Estimated by a model fitted to DFT

Al₂O₃ [R3̄c], interstitial Cr (Crᵢ) diffusion, corundum, q=0 / ML-predicted r2SCAN / migration barrier: 2.95 eV
ZnGaInO₄ [P2/m], Mn_Zn–Sn_Zn center, an ordered alloy / ML-estimated HSE06 (remark: shallow levels aren't counted) / transition level below conduction band (+2/+1): 0.14 eV
rutile SnO₂ [P4₂/mnm], B_Sn–Cd_Sn center / ML-predicted HSE06 (remark: shallow levels aren't counted) / transition level above valence band (+1/0): 0.51 eV
ferroelectric orthorhombic HfO₂, La_Hf–Mn_Hf center / ML-predicted HSE06 (remark: shallow levels aren't counted) / transition level above valence band (-1/-2): 2.26 eV
Si [Fd3̄m], diffusion of the Be_Si-V_Si complex, diamond-cubic, q=+2 / estimated r2SCAN / migration barrier: 1.47 eV
CuAu-I ordered In₀.₅Ga₀.₅As, Ag_In–Mg_Ga center, an ordered alloy / ML-predicted HSE06 / binding energy (positive if they attract) (Ag_In(0) + Mg_Ga(-1) + h⁺ → Ag_In–Mg_Ga(0)): 0.16 eV
wurtzite GaN, V_N–Fᵢ center / ML-estimated HSE06 / binding energy (positive if they attract) (Fermi level at mid-gap): 1.72 eV
AlLaO₃ [R3̄c], interstitial N (Nᵢ) diffusion, rhombohedral, q=+3 / ML-r2SCAN / migration barrier: 1.11 eV
AlN [P63mc], Sr migration by the vacancy mechanism, wurtzite, on Al's site, paired with a vacancy of Al, charge -4 / ML-estimated r2SCAN / migration barrier: 2.87 eV
alpha-BeO, Zr_Be–Zr_Be center / estimated HSE06 (remark: shallow levels aren't counted) / transition level below conduction band (0/-1): 1.26 eV
hexagonal La₂O₃, Ga_La–Nb_La center / ML-estimated HSE06 / binding energy (positive if they attract) (Fermi level at mid-gap): 0.46 eV
2H-WSe2 [P63/mmc], Ba on W's site next to Mo on W's site / estimated HSE06 / binding energy (positive if they attract) (Ba_W(+1) + Mo_W(0) → Ba_W–Mo_W(+1)): 0.09 eV
ordered Hf₀.₅Zr₀.₅O₂ [Pc], C_O–K_Zr center, an ordered alloy / surrogate HSE06 / binding energy (positive if they attract) (C_O(+6) + K_Zr(-3) → C_O–K_Zr(+3)): 4.09 eV
zinc-blende Si₀.₅Ge₀.₅, Ga_Si–Sc_Ge center, an ordered alloy / estimated HSE06 (remark: shallow levels aren't counted) / transition level below conduction band (0/-1): 0.93 eV
zinc-blende AlAs, Sc_Al–Hᵢ center / estimated HSE06 / binding energy (positive if they attract) (Fermi level at mid-gap): 0.28 eV
hexagonal BN, Be_B–Sr_B center / ML-predicted HSE06 / binding energy (positive if they attract) (Be_B(-1) + Sr_B(+1) → Be_B–Sr_B(0)): 1.84 eV